Estimates, from a fitted model

# ML-estimated thermal conductivity λ [W/(m K)]; ML-estimated linear thermal expansion coefficient [ppm/K]; ML-estimated bulk modulus [gigapascals]; ML-estimated shear modulus [GPa]
tin antimonide Sn₀.₁₅Sb₀.₈₅ is 15 15 39 20.0
strontium iron ruthenium oxide SrFe₂Ru₄O₁₁ is 4.1 8 200 73
lanthanum bismuth tungsten oxide La₃BiWO₉ is 1.3 8 110 46.8
Hf₃Se₁₀Sr₄ is 0.8 12 59 30.0
Mn(WO₄)₂ is 3.6 2.4 79 44.4
beryllium tin arsenide BeSnAs₂ is 11 6.4 70 43.4
rubidium ytterbium lutetium fluoride Rb₂YbLuF₈ is 1.9 15 50 25.9
copper cobalt tin sulfide CuCo₀.₂Sn₁.₈S₄ is 1.3 12 63 26.2
titanium lutetium oxide Ti₀.₇₁Lu₀.₂₉O₁.₉₂₆ is 2.5 7.9 170 78
CeFe4N12 is 13 11 110 67
manganese diphosphide (MnP₂) is 14 9 140 130
scandium antimonide ScSb₃ is 17 15 59 26.8
EuBr2 is 1.0 24 29 12.5
HoIO is 3.1 17 41 25.3
zinc iron sulfide Zn₀.₆Fe₀.₄S is 4.1 8 66 28.1
Se4SiTi4 is 1.4 14 76 47.3
MgSi0.9Ge0.1N2Yb0.02O0.03 [Pna21] is 16 4.4 180 106
SrAg2SnS4 is 0.63 15 40 15.8
Ge₀.₉₃Sn₀.₀₇S [Pnma] is 1.3 13 36 21.3
chalcopyrite BeSiP₂ is 61 4.3 100 72
Ni2HfO4 is 6.4 9 190 82
AgGd(WO₄)₂ is 1.9 11 120 38.5
Sn3NiAs4 is 17 14 73 35.5
MgB₂Se₄ is 5.3 10 46 23.0